Output of a DFT surrogate for real and hypothetical materials (not calculations)

When Zr5Pb3Ge (P63/mcm) is calculated with ML-DFT (r2SCAN), the modulus of rigidity (G) is 70 GPa.
We ran ML-r²SCAN+rVV10 on Ca(001) on CaWO4(001) (scheelite structure) (remark: this method failed a lab check) and found that its work of separation (WoS) is 1.12 J m-2.
When SrSnO3/SrHfO3 on KTaO3(001) is calculated with an ML model of a dielectric-dependent hybrid with spin–orbit coupling (remark: this method failed a lab check), the CBM of SrHfO3 relative to SrSnO3 is 2.09 eV.
We ran ML-DFT (r2SCAN) on a NiGa/Cd2SeTe(110) Schottky junction and found that its interfacial energy is 0.96 J m-2.
We ran ML-r²SCAN+rVV10 on Sm2Pt2O7 pyrochlore (temperature: 300) and found that its directionally averaged lattice thermal conductivity κl at 300 K for a monoisotopic composition (Peierls–Boltzmann equation, r2SCAN) is 17.3 W/(m K).
We ran ML-DFT (r2SCAN) on the a-SiO2/a-HfO2 heterostructure with a ternary oxide interlayer of 75 cation% Sc and 25 cation% Mo (remark: a learned potential made the glass; this method failed a lab check; the HfO2 is largely crystalline) and found that its Vt shift is -0.146 V.
We ran ML-DFT (r2SCAN) on monoclinic Ti2GaFe3B5 (Cm) and found that its ΔEf is -0.57 eV/atom.
We ran ML-DFT (r2SCAN) on a CuGa2/InAlAs2(001) Schottky junction and found that its interfacial energy is 0.61 J m-2.
When an a-Ta0.8Si0.2N1.6/ML WS2 stack is calculated with ML-r²SCAN with hybrid band edges (remark: a learned potential made the glass; this method failed a lab check), the conduction-edge offset (Ta0.8Si0.2N1.6 relative to WS2) is 0.36 eV.
We ran ML-DFT (r2SCAN) on titanium in nickel at 500 K and found that its grain boundary segregation free energy is -0.41 eV.
We ran ML-hybrid DFT (HSE06) on monoclinic C6H4BrNO3 (P21/c) and found that its estimated VBM–CBM gap is 3.18 eV.
When orthorhombic AlGe8Te(100) surface (Imm2) is calculated with ML-r²SCAN+rVV10, the surface formation energy is 0.97 J m-2.